Ba4LaAlBi2O12 (P-1); ML-HSE; optical permittivity ε_opt 4.33
VYMo(1 1 1) (Fmm2, No. 42); ML-r²SCAN; surface formation energy 1.53 J/m2